Estimates, from a fitted model

Table. ML-estimated band-gap energy [eV].
Li0.25K0.25GePb1.75S4 = 2.1
MgCo2O3 = 3.0
MnV2S1.2Se4.8 = 0.62
Yb0.96Fe0.04F3 = 4.9
GaAs0.99N0.01 = 1.3
Yb0.08Sc1.92GeO5 = 5.7
Cd0.1Hg0.9I2 = 2.5
Y2Si0.5Ge1.5O7 = 5.6
Ca1.9Sr0.1PbO4 = 2.9
LaBi0.8Sb0.2SSeO (P4/nmm, no. 129) = 0.58
CsCuZr0.96Ti0.04S3 = 1.3
K0.8Rb0.2EuPSe4 = 2.0
Ag2As2RuO8 = 2.0
LaInTeS6 (P-31c, no. 163) = 2.0
EuBi4S1.12O5.88 = 1.3
PbTe0.45Se0.35O0.16S0.04 = 0.42
Mn0.9Pd0.1O = 2.7
NaAgGe4O9 = 3.5
ZnGe2N2 = 2.1
Ce2Tm2Ta6Pt3S24 = 0.9
K2Yb2Ti3O10 = 3.3
Sb0.65Bi0.35SI = 1.7
HgO0.9F0.1 (R-3m, no. 166) = 2.2
CuAs(PSe3)2 = 1.5
GdH6C2SeCl3 = 3.4
Pb12Ge17(B4O29)2 = 4.0
Gd2Mn0.92Zn0.08NiO6 (P21/c, no. 14) = 1.7
Cs2Cd3Se4 = 2.7
Sn0.15Ge0.85Se = 1.0
KMnS2O8 = 2.8
Pr2LuAsO7 = 4.6
Rh0.96Pd0.04As2 = 1.0